Machine-learning estimates, not calculations

ML-hybrid DFT (HSE06) run on β-Si3N4, Li-P pair (Li_Si–P_N) finished: pair binding energy for Li_Si^{+} + P_N^{2+} ⇌ (Li_Si–P_N)^{3+} (positive = bound) = 6.94 eV
ML-hybrid DFT (HSE06) run on θ-Al2O3 [C2/m, no. 12], Y-Cr pair (Y_Al–Cr_i) finished: pair binding energy for Y_Al^{0} + Cr_i^{+} ⇌ (Y_Al–Cr_i)^{+} (positive = bound) = 0.2 eV
ML-estimated hybrid DFT (HSE06) run on baddeleyite-type HfO2, Lu-vacancy pair (Lu_Hf–Va_Hf) finished: pair binding energy for Lu_Hf^{-} + Va_Hf^{4-} ⇌ (Lu_Hf–Va_Hf)^{5-} (positive = bound) = -0.67 eV
ML-hybrid DFT (HSE06) run on hexagonal La2O3 [P-3m1], Re on La's site next to a vacancy of La finished: pair binding energy for neutral defects (positive = bound) = 6.2 eV
surrogate hybrid DFT (HSE06) run on cubic Sc2O3, Ge-vacancy pair (Ge_Sc–Va_O) finished: pair binding energy for Ge_Sc^{+} + Va_O^{0} ⇌ (Ge_Sc–Va_O)^{+} (positive = bound) = 1.67 eV
estimated hybrid DFT (HSE06) run on ordered Hf0.5Zr0.5O2 [Pc, no. 7], La-Sc pair (La_Zr–Sc_Zr), ordered arrangement of the alloy atoms finished: pair binding energy for E_F at midgap (positive = bound) = -0.11 eV
ML-estimated hybrid DFT (HSE06) run on C [Fd-3m, no. 227], Sn-Co pair (Sn_C–Co_i) finished: pair binding energy for Sn_C^{0} + Co_i^{0} ⇌ (Sn_C–Co_i)^{0} (positive = bound) = 0.3 eV
ML-predicted hybrid DFT (HSE06) run on rutile GeO2, Nb-K pair (Nb_Ge–K_i) finished: pair binding energy for Nb_Ge^{+} + K_i^{+} ⇌ (Nb_Ge–K_i)^{2+} (positive = bound) = -0.23 eV
ML-hybrid DFT (HSE06) run on zircon-type ZrSiO4, Na-Mn pair (Na_Si–Mn_i) finished: pair binding energy for Na_Si^{2-} + Mn_i^{2+} ⇌ (Na_Si–Mn_i)^{0} (positive = bound) = 3.41 eV
ML-hybrid DFT (HSE06) run on InGaZnO4 [P2/m], Ga on Zn's site next to W on In's site, an ordered alloy finished: pair binding energy for Ga_Zn^{+} + W_In^{2+} ⇌ (Ga_Zn–W_In)^{3+} (positive = bound) = -0.62 eV
ML-predicted hybrid DFT (HSE06) run on beta-Ga2O3 [C2/m, no. 12], Se-Ni pair (Se_O–Ni_i) finished: pair binding energy for Se_O^{0} + Ni_i^{0} ⇌ (Se_O–Ni_i)^{0} (positive = bound) = 0.27 eV
ML-estimated hybrid DFT (HSE06) run on alpha-quartz SiO2 [P3221], Ba on Si's site next to F on O's site finished: pair binding energy for neutral defects (positive = bound) = 6.5 eV
ML-predicted hybrid DFT (HSE06) run on GaN, Ga-O pair (Ga_i–O_i) finished: pair binding energy for Ga_i^{+} + O_i^{2-} ⇌ (Ga_i–O_i)^{-} (positive = bound) = 1.94 eV
surrogate hybrid DFT (HSE06) run on zircon-type HfSiO4, Mn-P pair (Mn_Si–P_Si) finished: pair binding energy for Mn_Si^{2-} + P_Si^{3-} ⇌ (Mn_Si–P_Si)^{5-} (positive = bound) = -1.12 eV
ML-hybrid DFT (HSE06) run on 2H-MoS2 [P63/mmc], Ca on Mo's site next to Te on S's site finished: pair binding energy for Ca_Mo^{0} + Te_S^{0} + h⁺ ⇌ (Ca_Mo–Te_S)^{+} (positive = bound) = 0.77 eV
ML-hybrid DFT (HSE06) run on 4H-SiC, F-F pair (F_C–F_C) finished: pair binding energy for E_F at the VBM (positive = bound) = -2.11 eV
ML-hybrid DFT (HSE06) run on AlN, C-Sb pair (C_N–Sb_Al) finished: pair binding energy for E_F at the CBM (positive = bound) = 0.43 eV
estimated hybrid DFT (HSE06) run on diamond cubic Si [Fd-3m], As on Si's site next to interstitial Co finished: pair binding energy for E_F at the CBM (positive = bound) = 0.22 eV
estimated hybrid DFT (HSE06) run on ZnSe, Cl-Ni pair (Cl_i–Ni_i) finished: pair binding energy for Cl_i^{-} + Ni_i^{+} ⇌ (Cl_i–Ni_i)^{0} (positive = bound) = 0.73 eV
surrogate hybrid DFT (HSE06) run on ZnTe [F-43m], F on Te's site next to interstitial Cl finished: pair binding energy for F_Te^{+} + Cl_i^{+} ⇌ (F_Te–Cl_i)^{2+} (positive = bound) = 0.38 eV
ML-estimated hybrid DFT (HSE06) run on 2H-WS2 [P63/mmc], interstitial Cu next to interstitial N finished: pair binding energy for Cu_i^{+} + N_i^{0} ⇌ (Cu_i–N_i)^{+} (positive = bound) = 0.54 eV
ML-predicted hybrid DFT (HSE06) run on GaAs, Ca-Mo pair (Ca_Ga–Mo_Ga) finished: pair binding energy for Ca_Ga^{-} + Mo_Ga^{+} ⇌ (Ca_Ga–Mo_Ga)^{0} (positive = bound) = 0.38 eV
surrogate hybrid DFT (HSE06) run on tetragonal SrTiO3 [I4/mcm, no. 140], Al-Fe pair (Al_Ti–Fe_Ti) finished: pair binding energy for Al_Ti^{+} + Fe_Ti^{+} ⇌ (Al_Ti–Fe_Ti)^{2+} (positive = bound) = 0.28 eV
ML-hybrid DFT (HSE06) run on monoclinic ZrO2, Ba-N pair (Ba_Zr–N_O) finished: pair binding energy for Ba_Zr^{2-} + N_O^{-} ⇌ (Ba_Zr–N_O)^{3-} (positive = bound) = -0.72 eV